The numbers that follow are not calculations or measurements: all are machine-learned estimates of what the specified method would give. Some random noise has been added.

We report the ML-HSE06 binding energy of the added interstitial for the complex formed when an interstitial Mn atom joins a vacancy whose nearest neighbours include three Mg in silicon (remark: all defects neutral) as 2.72 eV.
The predicted work of separation (relaxed separated slabs minus the joined interface, per unit area, with the impurity on its preferred side) for an interface holding 6.1e14 atoms/cm² of F between In(101) and ZrO2(111) (baddeleyite structure) (remark: this method failed a lab check: a work of adhesion's change between two substrates), using ML-r2SCAN+rVV10, is about 1.36 J/m².
Checked the ML-HSE06 trap binding energy (last interstitial only, all species neutral, positive if trapped) for one Zr atom in an interstitial position added to a complex of one vacancy and three Se on adjoining lattice sites in Ge (Fd-3m) and got about 2.76 eV.
ML-r2SCAN predicts the interfacial work of separation for YB2(10-11) (aluminium diboride structure) coated with RuAl(110), with an amount of S equivalent to 0.56 ML at the boundary (remark: not checked against measurements) to be 1.8 J/m2.
The ML-HSE06 prediction for the association energy (energy released on pairing, with all species neutral) of the nearest-neighbour pair of an interstitial Ru atom and a single Zn atom replacing W in bulk 2H-WSe2 is about 3.16 eV.
Result for a single Pt interstitial at the interface that Si(111) forms with CoSi2 (remark: an idealized interface), ML-r2SCAN level, segregation energy (dopant energy at the best interface site minus that inside the semiconductor): -1.4 eV.
Method: ML-HSE06; property: neutral-state binding energy; structure: the Bi-on-Si substitution paired with O substituting for C at nearest-neighbour distance in 3C-SiC; value: 1.5 eV.
Modelling the dopant-decorated vacancy In4V in silicon with a single Pt interstitial attached with ML-HSE06, one finds that the trapping energy (energy released when the neutral cluster binds one more neutral interstitial) is 1.68 eV.
The segregation energy (best interface site versus semiconductor bulk, negative values favour pile-up) obtained with ML-r2SCAN for interstitial Nb at the interface of ErSi on Si(110) (remark: an idealized interface) is -1.32 eV.
This section concerns the Bi(0001)/rock salt-type VC(001) interface after the addition of an amount of Cl equivalent to 1.33 ML (remark: this method has passed no lab check, and failed one on pairs that react), whose separation energy per unit area (after relaxation, impurity kept on the side that minimizes the energy) in ML-r2SCAN+rVV10 is 0.8 J/m2.
System: a single H interstitial directly beside a single Ru atom replacing Hf in polar orthorhombic HfO2; functional: ML-HSE06; complex binding energy (sum of the two neutral formation energies minus that of the neutral pair): about 5.0 eV.
Next is a single Re atom replacing Ge and the Al_Ge substitutional defect on neighbouring sites in SiGe, ordered as zinc blende (the real alloy is random), where ML-HSE06 puts the association energy (energy released on pairing, with all species neutral) at -0.1 eV.
If you need the binding energy (drop in energy from two distant neutral defects to one neutral pair) for Sb at a site normally held by S as a nearest neighbour of a single Sc interstitial in zinc-blende ZnS, ML-HSE06 gives about 3.76 eV.
For 3C-SiC containing the Ag-on-Si substitution and interstitial Zr as nearest neighbours, the neutral complex binding energy at the ML-HSE06 level of theory is about 4.7 eV.
The ML-HSE06 functional places the neutral complex binding energy for an interstitial Sc atom with the Mo_W substitutional defect as its nearest neighbour in bulk 2H-WS2 at 1.35 eV.
As for a film of Al3Sc(111) on SiC(11-20) (4H structure) with a sheet density of 1.2e15 H atoms per cm² at the interface (remark: not checked against measurements), the work of separation with ML-r2SCAN comes out at 0.2 J/m2.
Based on ML-r2SCAN, the dopant segregation energy for substitutional N at the interface of Ge(001) with an overlayer of HfSi2 (C49) (remark: an idealized interface) is estimated at -3.5 eV.
The ML-r2SCAN functional places the relaxed film-substrate work of separation for an overlayer of Au(001) on SnO2(100) (rutile structure) with S at a coverage of 0.45 ML at the buried interface (remark: not checked against measurements) at 0.0 J/m2.
